Y₃NiRh₂ [P-62m] was studied in ML-DFT-r2SCAN, where its stiffness matrix element C13 equals 76 GPa.

Within ML-DFT-r2SCAN, BaSr2Ge3O9 [P-1] is found to have a stiffness matrix element C13 of 45 GPa.